NaH2PO3 in Pna21, No. 33
functional: ML-r2SCAN meta-GGA
high-frequency dielectric constant: 2.25

SrCaTa4O12 in P-1, No. 2
functional: ML-r2SCAN meta-GGA
high-frequency dielectric constant: 4.31

HfGeMoO6 in P42nm, No. 102
functional: ML-HSE06 hybrid DFT
high-frequency dielectric constant: 4.95

Mg6Zn2Si3GeS16 in P1, No. 1
functional: ML-r2SCAN meta-GGA
ε_elec from r2SCAN: 4.54

Mn(Si2H5)2(SO4)2 in P-1
functional: ML-r²SCAN+U+rVV10 and HSE06
high-frequency dielectric constant: 2.56

GdBr2Cl in Pm, No. 6
functional: ML-r2SCAN meta-GGA
ε_elec from r2SCAN: 3.57

MgAl2Si10O24 in P1, No. 1
functional: ML-HSE06 hybrid DFT
high-frequency dielectric constant: 2.12

NaInS2 in I-42d, No. 122
functional: ML-r2SCAN meta-GGA
high-frequency dielectric constant: 4.17

Ca(OH)2 in Cm, No. 8
functional: ML-r2SCAN meta-GGA
high-frequency dielectric constant: 2.63

Ag2CuGaO4 in P2/m, No. 10
functional: ML-r²SCAN+U and HSE06
high-frequency dielectric constant: 7.59

Mg5O4F2 in Cm, No. 8
functional: ML-r2SCAN meta-GGA
ε_elec from r2SCAN: 2.63

NaMg4InAs4 in P21, No. 4
functional: ML-r2SCAN meta-GGA
ε_elec from r2SCAN: 8.5

Ni3P2O8 in Cmce
functional: ML-PBEsol+U
high-frequency dielectric constant: 3.81

PbOBr in Pmmn, No. 59
functional: ML-r²SCAN+U+rVV10 and HSE06
high-frequency dielectric constant: 4.85

PdSb3O9 in P-1, No. 2
functional: ML-r²SCAN and HSE06
high-frequency dielectric constant: 4.77

HfTiCo2Sb2 in Pm, No. 6
functional: ML-r2SCAN meta-GGA
high-frequency dielectric constant: 18.1

Zn2GaSbN4 in P21/c, No. 14
functional: ML-r2SCAN meta-GGA
high-frequency dielectric constant: 6.52

SbBr in C2/m, No. 12
functional: ML-r²SCAN and r²SCAN+rVV10
high-frequency dielectric constant: 8.0

LaMg2O2(AsO4) in Cmcm
functional: ML-HSE06 hybrid DFT
high-frequency dielectric constant: 3.00

NaLuAs4O12 in C2/c
functional: ML-r2SCAN meta-GGA
high-frequency dielectric constant: 3.04

Ba7ZrHf6O21 in R-3, No. 148
functional: ML-r2SCAN meta-GGA
ε_elec from r2SCAN: 4.33

RbCr2PaO8 in C2/m, No. 12
functional: ML-r²SCAN0
high-frequency dielectric constant: 3.18

PS4O3F7 in C2/c, No. 15
functional: ML-HSE06 hybrid DFT
high-frequency dielectric constant: 2.43

SrMgO2 in P3121, No. 152
functional: ML-HSE06 hybrid DFT
high-frequency dielectric constant: 3.00